Estimates, from a fitted model

Columns: ML-estimated volume per atom V₀ [Å³]; ML-estimated linear thermal expansion coefficient [×10⁻⁶ K⁻¹]; ML-estimated Debye temperature [kelvins]; ML-estimated highest Γ-point phonon frequency [cm⁻¹]; ML-estimated enthalpy of formation from the elements [eV/atom]
SrHf(AlO₃)₂ is 10.58 7.9 603 841 -3.60
LiH₆C₃N₂Cl is 10.62 27.3 339 3254 -0.32
La2GeS4(CN2) is 21.1 12.4 262 1427 -1.30
Ir2GaAu is 14.63 10.2 233 206 -0.16
Ba2SiH6 is 14.68 16.4 295 1700 -0.47
Sc2CdSi2 is 18.60 11.9 451 381 -0.68
gallium monoxide is 14.67 7.7 375 635 -1.99
Mg₂H₈Se₃N₂O₁₂ is 10.57 23.2 384 2437 -1.20